| compound | method | remark | ideal work of separation (W_sep) [J m⁻²] |
|---|---|---|---|
| Ta(110) on Si3N4(0001) (α-silicon nitride structure) | ML-r²SCAN+rVV10 | this method failed a lab check | 3.3 |
| gold (111) on a TiO2-terminated cubic perovskite-type strontium titanate (001) substrate | ML-r²SCAN+rVV10 | this method failed a lab check | 0.8 |
| gold (001) on a FeB-type titanium monosilicide (001) substrate | ML-r²SCAN+rVV10 | this method failed a lab check | 2.8 |
| iridium (111) on an Al-terminated 211 MAX-type Nb2AlC (0001) substrate | ML-r²SCAN+rVV10 | this method failed a lab check | 5.0 |
| sodium (110) on a titanium disilicide (111) (C54 type) substrate | ML-r²SCAN+rVV10 | this method failed a lab check | 1.1 |
| sodium (110) on a wurtzite-type beryllium oxide (11−20) substrate | ML-r²SCAN+rVV10 | this method failed a lab check | 0.3 |
| CuZn(110) on GeO2(100) (rutile structure) | ML-r²SCAN+rVV10 | this method failed a lab check | 0.7 |
| scandium (0001) on a sinoite-type disilicon dinitride oxide (010) substrate | ML-r²SCAN+rVV10 | this method failed a lab check | 3.4 |
| silver (001) on a lithium metasilicate-type lithium metasilicate (100) substrate | ML-r²SCAN+rVV10 | this method failed a lab check | 0.5 |
| TiAl(101) on Si3N4(10−10) (β-silicon nitride structure) | ML-r²SCAN+rVV10 | this method failed a lab check | 3.1 |
| strontium (001) on a delafossite-type PtCoO2 (11−20) substrate | ML-r²SCAN+rVV10 | this method failed a lab check | 2.9 |
| tantalum (110) on a SrO-terminated cubic perovskite-type strontium titanate (001) substrate | ML-r²SCAN+rVV10 | this method failed a lab check | 1.4 |
| copper (001) on a ThH2-type diplatinum silicide (101) substrate | ML-r²SCAN+rVV10 | this method failed a lab check | 2.9 |
| CuZn (110) on a rock salt-type hafnium carbide (001) substrate | ML-r²SCAN+rVV10 | this method failed a lab check | 2.2 |
| Zr(0001) on SnO2(100) (rutile structure) | ML-r²SCAN+rVV10 | this method failed a lab check | 5.1 |
| platinum (111) on a rock salt-type hafnium nitride (001) substrate | ML-r²SCAN+rVV10 | this method failed a lab check | 4.5 |
| sodium (110) on a V-terminated 211 MAX-type vanadium aluminum carbide (0001) substrate | ML-r²SCAN+rVV10 | this method failed a lab check | 1.4 |
| Ga(010) on TiC(001) (rock salt structure) | ML-r²SCAN+rVV10 | this method failed a lab check | 1.9 |
| gold (001) on a MnP-type palladium monosilicide (011) substrate | ML-r²SCAN+rVV10 | this method failed a lab check | 2.6 |
| palladium (111) on an anti-CdI2-type tantalum hemicarbide (0001) substrate | ML-r²SCAN+rVV10 | this method failed a lab check | 5.6 |
| CuAu (101) on a N-terminated δ-MoN-type molybdenum mononitride (11−20) substrate | ML-r²SCAN+rVV10 | this method failed a lab check | 1.3 |
| copper (111) on a rock salt-type potassium bromide (110) substrate | ML-r²SCAN+rVV10 | this method failed a lab check | 0.5 |
| Sb(0001) on AlF3(10−10) (rhombohedral trifluoride structure) | ML-r²SCAN+rVV10 | this method failed a lab check | 0.2 |
| cadmium (0001) on a rock salt-type tantalum carbide (001) substrate | ML-r²SCAN+rVV10 | this method failed a lab check | 1.1 |